Output of a DFT surrogate for known or invented materials.

With ML-HSE06 with spin–orbit coupling, we obtain for the In0.4375Ga0.5625As0.6875P0.3125/Zn0.8125Cd0.1875S0.75Te0.25 interface, pseudomorphic on GaAs(001) (remark: this method failed a lab check) a conduction band offset ΔEc (positive if lower in In0.4375Ga0.5625As0.6875P0.3125) of 0.25 eV.

Calculations on cubic ScPt(111)/monoclinic MnPS3(001), fit 2 with ML-r²SCAN+rVV10 (remark: this method failed a lab check) yield an interface separation energy of 1.18 J m⁻².

With an ML model of the study of a defect (r²SCAN, against HSE06's band edges), we obtain for potassium at an interstitial site (K_i) in LuTa3O9 (space group P2_1/m) (remark: further charges may be stable) a mid-gap defect formation energy in the most favourable chemical-potential limit of 0.93 eV.

With ML-r2SCAN meta-GGA, we obtain for a BeAu/ZnSe(001) stack an interfacial energy of 0.67 J m⁻².

Calculations on NiAl(110)/Si2N2O(010) (sinoite type) with ML-r²SCAN+rVV10 with HSE06 band edges yield a Schottky barrier Φn of 4.09 eV.

Calculations on HfZrSc2C4N10 (space group P4/mbm) with ML-r²SCAN+rVV10 yield a predicted electronic band gap of 1.86 eV.

With ML-r²SCAN on a learned potential's paths, we obtain for B migration by the vacancy mechanism in YZrFe4Ni4B2 (space group P6/mmm) (path: the easiest) a migration energy of 2.13 eV.

Calculations on a (013)-oriented KCo5Se4S4 surface (space group F222) with ML-r2SCAN meta-GGA yield a VBM depth below vacuum of 4.91 eV.